Estimated by a model fitted to DFT

When R3m NiS(11-20) on P63/mmc Ti3SiC2(0001) is calculated with estimated r²SCAN+rVV10, the ideal work of separation is 4.1 J m-2. When MnAl (001) (P4/mmm) grown on Cu3NbS4 (100) (P-43m) is calculated with estimated r²SCAN+rVV10 (remark: this method failed a lab check: work of separation), the ideal work of separation is 1.6 J m-2. We ran estimated r²SCAN+rVV10 on Mo3Ge (100) (Pm-3n) grown on AlN (10-10) (P6_3mc) (remark: this method failed a lab check: work of separation) and found that its ideal work of separation is 2.8 J m-2. We ran estimated r²SCAN+rVV10 on LaRh (010) (Cmcm) grown on RuO2 (100) (P4_2/mnm) and found that its ideal work of separation is 3.1 J m-2. When MoO2 (010) (P2_1/c) grown on TiSb2 (110) (I4/mcm) is calculated with estimated r²SCAN+rVV10, the ideal work of separation is 2.3 J m-2. When RbDyO2 (10-14) (R-3m) grown on Ba2ZnBi2 (010) (Ibam) is calculated with estimated r²SCAN+rVV10, the ideal work of separation is 0.6 J m-2. When R-3m PtTe(0001) on P63/mcm Sc5Ge3(0001) is calculated with estimated r²SCAN+rVV10, the ideal work of separation is 1.8 J m-2. When TiRu (100) (Pm-3m) grown on TiAl3 (101) (I4/mmm) is calculated with estimated r²SCAN+rVV10, the ideal work of separation is 4.6 J m-2. When BaCO3 (101) (Pnma) grown on CaCN2 (01-12) (R-3m) is calculated with estimated r²SCAN+rVV10, the ideal work of separation is 0.6 J m-2. When WSi2 (101) (I4/mmm) grown on YbPd (111) (Pm-3m) is calculated with estimated r²SCAN+rVV10, the ideal work of separation is 3.1 J m-2. We ran estimated r²SCAN+rVV10 on K-terminated KMgF3 (001) covered by Fe (110) (remark: this method failed a lab check: a work of adhesion's change between two substrates) and found that its ideal work of separation is 0.3 J m-2. When P63/mmc C(0001) on Pm-3m BaSnO3(110) is calculated with estimated r²SCAN+rVV10 (remark: this method failed a lab check: work of separation), the ideal work of separation is 0.4 J m-2.